ML-r2SCAN gives monoclinic Ba4Sr4Al3Ge7 in Cc an E_form of -0.6 eV atom⁻¹.